Surrogate-model predictions (not simulated directly):

ML-r2SCAN+rVV10 run on SrPr2Sc2O7 in Cmc21 (remark: without LO-TO splitting) finished: highest optical phonon frequency at Γ = 697 cm-1
ML-r2SCAN+U run on Li2Ni5MnO8 in Immm (remark: without LO-TO splitting) finished: highest optical phonon frequency at Γ = 617 cm-1
ML-r2SCAN+U run on Cu2Mn2O7 in Fdd2 (remark: without LO-TO splitting) finished: highest optical phonon frequency at Γ = 871 cm-1
ML-r²SCAN run on Ba2SrCaSe4 in P-4m2 (remark: without LO-TO splitting) finished: highest optical phonon frequency at Γ = 190 cm-1
ML-r²SCAN run on Hf17Zn2N20 in C2/m (remark: without LO-TO splitting) finished: highest optical phonon frequency at Γ = 656 cm-1
ML-r2SCAN+U run on ordered W0.0625Mo1.9375O3 in R3 (remark: without LO-TO splitting) finished: highest optical phonon frequency at Γ = 695 cm-1
ML-r²SCAN run on InAl4 in R-3m (remark: without LO-TO splitting) finished: highest optical phonon frequency at Γ = 340 cm-1
ML-r2SCAN+U run on Sr4CaMn3VCd3F24 in P-1 (remark: without LO-TO splitting) finished: highest optical phonon frequency at Γ = 482 cm-1
ML-r²SCAN run on Fe3Sn4 in C2/m (remark: without LO-TO splitting) finished: highest optical phonon frequency at Γ = 250 cm-1
ML-r²SCAN run on Ta6As in C2/c (remark: without LO-TO splitting) finished: highest optical phonon frequency at Γ = 272 cm-1
ML-r²SCAN run on BaMo2O7 in Pbcm (remark: without LO-TO splitting) finished: highest optical phonon frequency at Γ = 975 cm-1
ML-r2SCANh run on BeHfO3 in R3 (remark: without LO-TO splitting) finished: highest optical phonon frequency at Γ = 877 cm-1
ML-r²SCAN run on Zr4Ti3PSe2S9 in P2 (remark: without LO-TO splitting) finished: highest optical phonon frequency at Γ = 399 cm-1
ML-r2SCAN+rVV10 run on CuScSnTeSe2 in Cmcm (remark: without LO-TO splitting) finished: highest optical phonon frequency at Γ = 238 cm-1
ML-r²SCAN run on LaAuBi in R-3m (remark: without LO-TO splitting) finished: highest optical phonon frequency at Γ = 117 cm-1
ML-r²SCAN run on HfTi2O6 in Pca2_1 (remark: without LO-TO splitting) finished: highest optical phonon frequency at Γ = 829 cm-1
ML-r2SCAN+U run on BeCrSnF6 in P1 (remark: without LO-TO splitting) finished: highest optical phonon frequency at Γ = 793 cm-1
ML-r2SCAN+rVV10 run on CaRuSiSe5 in Pca21 (remark: without LO-TO splitting) finished: highest optical phonon frequency at Γ = 464 cm-1
ML-r2SCAN+U run on MnTi2O5 in P-1 (remark: without LO-TO splitting) finished: highest optical phonon frequency at Γ = 762 cm-1
ML-HSE run on RbIn3S5 in P2/m (remark: without LO-TO splitting) finished: highest optical phonon frequency at Γ = 356 cm-1
ML-r2SCAN+rVV10 run on Y3SbTe6 in R-3m (remark: without LO-TO splitting) finished: highest optical phonon frequency at Γ = 189 cm-1
ML-r2SCAN+U run on Sm7ScMo6O30 in R-3 (remark: without LO-TO splitting) finished: highest optical phonon frequency at Γ = 885 cm-1
ML-r²SCAN run on Mg2Sc6SiGeN10 in Pm (remark: without LO-TO splitting) finished: highest optical phonon frequency at Γ = 811 cm-1
ML-r2SCAN+U run on YFeSeO6 in P-31c (remark: without LO-TO splitting) finished: highest optical phonon frequency at Γ = 740 cm-1